Neural-network predictions for materials that may not exist (not first-principles results):

We ran ML-HSE on PbZrO3 in R3m and found that its predicted bandgap energy is 4.11 eV.
We ran ML-HSE on Mg6Ca2C3 in C2/m and found that its predicted bandgap energy is 0.00 eV.
We ran ML-HSE on Sc6As2Sn3S in C2/m and found that its predicted bandgap energy is 0.00 eV.
When Cd7SbO12As in Cc is calculated with ML-HSE, the predicted bandgap energy is 1.98 eV.
When Bi3LaTe6 in C2/m is calculated with ML-DD-r2SCANH with spin-orbit coupling, the predicted bandgap energy is 0.93 eV.
We ran ML-HSE on calcium cyanamide in P63/mmc and found that its predicted bandgap energy is 4.79 eV.
When V6H7NO2Be in Pc is calculated with ML-HSE, the predicted bandgap energy is 1.42 eV.
We ran ML-HSE on CeSrCs2O4 in P2/m and found that its predicted bandgap energy is 3.64 eV.
We ran ML-HSE on Te11H11N3S7 in P-1 and found that its predicted bandgap energy is 1.02 eV.
We ran ML-HSE on V2GdK3O8 in P-3m1 and found that its predicted bandgap energy is 4.95 eV.
We ran ML-HSE on Pb2Rb2Se3 in Aea2 and found that its predicted bandgap energy is 1.63 eV.
When thallium(I) telluride in R3 is calculated with ML-HSE, the predicted bandgap energy is 0.86 eV.
When K3InO3 in P-1 is calculated with ML-HSE, the predicted bandgap energy is 3.36 eV.
We ran ML-HSE on GaNiO3 in Imma and found that its predicted bandgap energy is 1.58 eV.
We ran ML-HSE on KTlBr4 in P212121 and found that its predicted bandgap energy is 2.67 eV.
We ran ML-HSE on CdScB5O10 in P21/c and found that its predicted bandgap energy is 6.36 eV.